Output of a DFT surrogate for materials that may not exist (not calculations).

Calculations on HoMnPS [#122] (calculated at 300 K) with ML-r2SCAN+rVV10 yield a median group velocity v_g of the heat carriers of 2.30 km s⁻¹. With ML-r2SCAN+rVV10, we obtain for CsInSe4Si [#4] (calculated at 300 K) a median group velocity v_g of the heat carriers of 1.29 km s⁻¹. Calculations on B2Cu4Er2Lu2O12Te [#160] (calculated at 300 K) with ML-r2SCAN yield a median group velocity v_g of the heat carriers of 2.25 km s⁻¹. With ML-r2SCAN, we obtain for Cu2FeS4Zn [#31] (calculated at 300 K) a median group velocity v_g of the heat carriers of 2.37 km s⁻¹. With ML-r2SCAN, we obtain for BeMgSe2 [#160] (calculated at 300 K) a median group velocity v_g of the heat carriers of 2.65 km s⁻¹. Calculations on BrGe2La3O14Te2 [#63] (calculated at 300 K) with ML-r2SCAN yield a median group velocity v_g of the heat carriers of 2.56 km s⁻¹. Calculations on GaS8Y5 [#82] (calculated at 300 K) with ML-r2SCAN+rVV10 yield a median group velocity v_g of the heat carriers of 2.20 km s⁻¹. With ML-r2SCAN+U, we obtain for CoMnF5 [P212121] (at 300 K) a median group velocity v_g of the heat carriers of 2.44 km s⁻¹. Calculations on BiHSr2 [#129] (calculated at 300 K) with ML-r2SCAN yield a median group velocity v_g of the heat carriers of 1.66 km s⁻¹. With ML-r2SCAN, we obtain for O4OsSr [#88] (calculated at 300 K) a median group velocity v_g of the heat carriers of 1.99 km s⁻¹. With ML-r2SCAN, we obtain for C11H15ClN4O [#2] (calculated at 300 K) a median group velocity v_g of the heat carriers of 2.34 km s⁻¹. Calculations on Ba3Nb2O9 [#167] (calculated at 300 K) with ML-r2SCAN yield a median group velocity v_g of the heat carriers of 2.20 km s⁻¹. Calculations on Be4Bi6Se9Te4 [#8] (calculated at 300 K) with ML-r2SCAN+rVV10 yield a median group velocity v_g of the heat carriers of 1.42 km s⁻¹. Calculations on SrP [P-62m] (at 300 K) with ML-r2SCAN yield a median group velocity v_g of the heat carriers of 2.60 km s⁻¹. With ML-r2SCAN, we obtain for HfMnS3 [#1] (calculated at 300 K) a median group velocity v_g of the heat carriers of 2.30 km s⁻¹. With ML-r2SCAN, we obtain for Sc8SnSi7O28 [Cm] (at 300 K) a median group velocity v_g of the heat carriers of 3.90 km s⁻¹. With ML-r2SCAN, we obtain for Ba3In2O9Te [#186] (calculated at 300 K) a median group velocity v_g of the heat carriers of 2.25 km s⁻¹. With ML-r2SCAN+rVV10, we obtain for YCl3 (yttrium chloride) [#148] (calculated at 300 K) a median group velocity v_g of the heat carriers of 1.65 km s⁻¹. Calculations on AuIn2S4Tl [#15] (calculated at 300 K) with ML-r2SCAN+rVV10 yield a median group velocity v_g of the heat carriers of 1.36 km s⁻¹. With ML-r2SCAN+rVV10, we obtain for CuLa2Se4Tl [#63] (calculated at 300 K) a median group velocity v_g of the heat carriers of 1.47 km s⁻¹. With ML-r2SCAN+rVV10, we obtain for Ag2ScBTe4 [I-4] (at 300 K) a median group velocity v_g of the heat carriers of 1.24 km s⁻¹. With ML-r2SCAN, we obtain for SmSeF [P4/nmm] (at 300 K) a median group velocity v_g of the heat carriers of 2.35 km s⁻¹. Calculations on AgLi7LuO6 [#1] (calculated at 300 K) with ML-r2SCAN+U yield a median group velocity v_g of the heat carriers of 3.03 km s⁻¹. Calculations on F6GaNb [#2] (calculated at 300 K) with ML-r2SCAN yield a median group velocity v_g of the heat carriers of 2.09 km s⁻¹.